Q: What does ML-r2SCAN meta-GGA give for the 6H-SiC(000-1)–Er interface?
A: The specific interface energy γ<sub>i</sub> is 0.80 J/m².

Task: estimate the ML-r2SCAN meta-GGA result for the Ge(111)–HfSi<sub>2</sub> interface.
Answer: specific interface energy γ<sub>i</sub> 0.72 J/m²

Task: estimate the ML-r2SCAN meta-GGA result for the ZnO(10-10)–Pt<sub>2</sub>Sn<sub>3</sub> interface.
Answer: specific interface energy γ<sub>i</sub> 1.05 J/m²

Task: estimate the ML-r2SCAN meta-GGA result for the AlGaSb<sub>2</sub>(110)–Ta<sub>3</sub>Au interface.
Answer: specific interface energy γ<sub>i</sub> 0.89 J/m²

Q: What does ML-r2SCAN meta-GGA give for the β-Ga<sub>2</sub>O<sub>3</sub>(001)–Hf<sub>2</sub>Ga<sub>3</sub> interface?
A: The specific interface energy γ<sub>i</sub> is -0.22 J/m².

Q: What does ML-r2SCAN meta-GGA give for the GaAs(110)–ScPd interface?
A: The specific interface energy γ<sub>i</sub> is 0.03 J/m².

Q: What does ML-r2SCAN meta-GGA give for Y5Sn3 on Ga2AsP(001)?
A: The specific interface energy γ<sub>i</sub> is -0.92 J/m².

Task: estimate the ML-r2SCAN meta-GGA result for the ZnTe(110)–Be<sub>5</sub>Au interface.
Answer: specific interface energy γ<sub>i</sub> 1.08 J/m²

Q: What does ML-r2SCAN meta-GGA give for the CdSe(0001)–Nb<sub>3</sub>Pt interface?
A: The specific interface energy γ<sub>i</sub> is 0.55 J/m².

Task: estimate the ML-r2SCAN meta-GGA result for the GaN(000-1)–PtSi interface.
Answer: specific interface energy γ<sub>i</sub> 1.09 J/m²

Task: estimate the ML-r2SCAN meta-GGA result for Ta2AlC on AlGaAs2(110).
Answer: specific interface energy γ<sub>i</sub> 0.86 J/m²

Task: estimate the ML-r2SCAN meta-GGA result for ErAu on GaN(10-10).
Answer: specific interface energy γ<sub>i</sub> -0.27 J/m²